Every entry in this file is a machine-learned estimate of what the listed functional would return, not a calculated or measured result. Some random noise has been added.

What does ML-predicted hybrid DFT (HSE06) give for the complex binding energy for neutral defects (positive if bound) of a carbon–fluorine defect pair (C_Si–F_Si) in zinc-blende SiGe (long-range-ordered alloy)? 0.4 eV.
The ML-predicted hybrid DFT (HSE06) value of the complex binding energy for neutral defects (energy cost of separating the pair) for Al on Si's site next to Nb on Si's site in diamond cubic Si (Fd-3m) is 1.2 eV.
With exchange and correlation described by ML-predicted hybrid DFT (HSE06), the pair binding energy (neutral pair from neutral constituents, energy released on pairing) for the V_Si–Ni_i center in Si is about 3.5 eV.
For a layer of Bi (0001) on a substrate of Mo-terminated MoB2 (0001) (rhombohedral MoB2 structure) with sulfur at a coverage of 2.29 ML sandwiched between them (remark: this method has passed no lab check, and failed one on pairs that react), we find the ML-predicted r2SCAN+rVV10 impurity-modified work of separation to be about 0.3 J/m2.
ML-predicted hybrid DFT (HSE06) predicts the binding energy (positive if they attract) (between neutral defects) for Ga on Si's site next to W on Si's site in diamond cubic Si (Fd-3m) to be 0.0 eV.
Turning to BaO-terminated BaZrO3 (001) (cubic perovskite structure) coated with Ru (0001), with 7.6 chlorine atoms per square nanometre at the boundary (remark: this method failed a lab check: a work of adhesion's change between two substrates), the ML-predicted r2SCAN+rVV10 relaxed adhesion energy (work per area to split the interface, minimized over which surface keeps the impurity) amounts to 0.6 J/m2.
The ML-predicted hybrid DFT (HSE06) value of the binding energy (positive if they attract) (between neutral defects) for Cr replacing In next to a H interstitial defect in CuAu-I ordered GaInAs2 (P-4m2, compositionally ordered alloy) is about 0.8 eV.
Within ML-predicted r2SCAN+rVV10, the relaxed work of separation (impurity left on the energetically preferred surface) for the Co (0001)/ThO2 (111) (fluorite structure) stack with boron impurities at 7.4e14 cm⁻² between the layers (remark: this method failed a lab check: a work of adhesion's change between two substrates) comes to about 1.33 J/m2.
Note on an overlayer of W (110) on TiC (110) (rock salt structure) with 1.1e15 atoms/cm² of boron at the buried interface (remark: not checked against measurements): relaxed work of adhesion with ML-predicted DFT (r2SCAN) is 3.88 J/m2.
The binding energy of the added interstitial obtained with ML-predicted hybrid DFT (HSE06) for the nickel interstitial attached to a vacancy whose nearest neighbours include two P in α-germanium (remark: all defects neutral) is 3.54 eV.
The ML-predicted DFT (r2SCAN) segregation energy (minimum dopant energy over interface sites minus its energy within the semiconductor) for the Mn_i defect at the interface of Si (111) with an overlayer of BeAu (remark: an idealized interface) is -1.33 eV.
The short answer is that the ML-predicted r2SCAN+rVV10 separation energy per unit area (after relaxation, impurity kept on the side that minimizes the energy) for Ag (111) on TiN (001) (rock salt structure) with 5.1e14 carbon atoms per square centimetre where the two meet (remark: this method has passed no lab check, and failed one on pairs that react) is about 1.66 J/m2.
ML-predicted r2SCAN+rVV10 puts the relaxed adhesion energy (work per area to split the interface, minimized over which surface keeps the impurity) for Si-terminated La2SiO5 (010) (X1 oxyorthosilicate structure) covered first with 0.94 ML of boron and then with Nb (110) (remark: this method failed a lab check: a work of adhesion's change between two substrates) at 1.1 J/m2.
